# Output of a DFT surrogate for materials that may not exist (not simulated directly)

We ran ML-r2SCAN on a dilute solid solution of aluminum in elemental iron (I-43m, cubic) and found that its E_sol relative to the pure solute element is -0.71 eV.
We ran ML-r2SCAN on a dilute solid solution of nickel in fcc scandium and found that its E_sol relative to the pure solute element is -0.01 eV.
When a dilute solid solution of cobalt in zirconium (P6/mmm, hexagonal) is calculated with ML-r2SCAN, the E_sol relative to the pure solute element is 0.89 eV.
We ran ML-r2SCAN on a dilute Ir solute in Hf (P63/mmc) and found that its E_sol relative to the pure solute element is -0.38 eV.
We ran ML-r2SCAN on a dilute solid solution of vanadium in palladium (Fm-3m, cubic) and found that its E_sol relative to the pure solute element is -1.54 eV.
We ran ML-r2SCAN on a dilute solid solution of titanium in elemental tin (Fd-3m, cubic) and found that its E_sol relative to the pure solute element is 1.63 eV.
When a dilute Sb solute in Au (Fm-3m) is calculated with ML-r2SCAN, the E_sol relative to the pure solute element is 0.60 eV.
We ran ML-r²SCAN+rVV10 on a dilute Ti solute in Bi (R-3m) and found that its E_sol relative to the pure solute element is 1.36 eV.
We ran ML-r2SCAN on a dilute solid solution of magnesium in fcc metallic silver and found that its E_sol relative to the pure solute element is -0.55 eV.